These notes report only estimates from a machine-learned model of what the named methods would give, not calculations or measurements. Some random noise has been added.

The separation energy per unit area (after relaxation, impurity kept on the side that minimizes the energy) for CuZn(110) on molybdenum disilicide-type WSi2(001) with B at a dose of 9.7e14 cm^-2 between them (remark: this method has passed no lab check, and failed one on pairs that react), according to ML-r2SCAN+rVV10, is about 2.6 J/m².
Checked the ML-r2SCAN work of separation (relaxed, with the impurity staying on whichever surface gives the lower energy) for a film of W(110) on SrO-ended SrTiO3(001) (cubic perovskite structure) with H at 3.3 atoms per nm² at the interface (remark: not checked against measurements) and got 0.9 J/m2.
The entry for W(110) on TiC(001) (rock salt structure) with S at a coverage of 0.92 ML trapped beneath the film (remark: this method has passed no lab check, and failed one on pairs that react) records the ML-r2SCAN+rVV10 relaxed work of separation (impurity left on the energetically preferred surface) as about 1.6 J/m².
The binding energy for wurtzite ZnO containing La substituting for Zn and the N-on-O substitution as nearest neighbours (remark: all defects neutral), according to ML-HSE06, is 1.59 eV.
Going by ML-r2SCAN, the segregation energy for the Sb-on-Si substitution at the Ga (α-gallium)/Si(111) interface (remark: an idealized interface) should be about -1.27 eV.
For the W_i defect paired with F substituting for O at nearest-neighbour distance in cuprite Cu2O (remark: all defects neutral), the defect-defect binding energy at the ML-HSE06 level of theory is 2.2 eV.
Q: What is the ML-HSE06 binding energy (energy released when two neutral defects form a neutral pair) for the O monovacancy in anatase TiO2 after capturing one Pd atom in an interstitial position? A: 1.84 eV.
Property: work of separation; system: an overlayer of CuPd(110) on spinel-type ZnGa2O4(001) with 8.7 atoms of F per square nanometre at the buried interface (remark: not checked against measurements); ML-r2SCAN value: 1.1 J/m².
What does ML-r2SCAN+rVV10 give for the relaxed separation energy per unit area of the Au(111)/B-ended CuAl2-type W2B(001) interface after the addition of C at 7.6 atoms per nm² (remark: this method has passed no lab check, and failed one on pairs that react)? 1.3 J/m2.
With exchange and correlation described by ML-r2SCAN, the segregation energy (minimum dopant energy over interface sites minus its energy within the semiconductor) for TaRh3 (relaxed from COD 1537859) on SiGe(001) with interstitial C at the interface (remark: an idealized interface) is -1.62 eV.
For the YGa6 (relaxed from COD 1523759)/Ge(001) interface with Pt at an interstitial site (remark: an idealized interface), ML-r2SCAN gives the segregation energy (minimum dopant energy over interface sites minus its energy within the semiconductor) as about -2.3 eV.
If you need the pairing energy (isolated neutral defects minus neutral pair, positive if bound) for the Fe-on-Ge substitution and one Cu atom in an interstitial position side by side in germanium, ML-HSE06 gives 1.51 eV.
For the pair binding energy (neutral charge states, negative if unbound) for the nearest-neighbour configuration of substitutional La on the Ge site and the Cd_Si substitutional defect in SiGe, ordered as zinc blende (the real alloy is random), the ML-HSE06 value is 1.38 eV.
